{"compound": "AgTi9S16 (010)", "space_group": "Pc, No. 7", "method": "ML-r2SCAN meta-GGA", "adsorption energy of N by r2SCAN [eV]": 0.25}
{"compound": "YDyO3 (121)", "space_group": "Pnma, No. 62", "method": "an ML model of the study of adsorption in HSE06 (starting from r2SCAN's structures)", "adsorption energy of O by HSE06 [eV]": 1.57}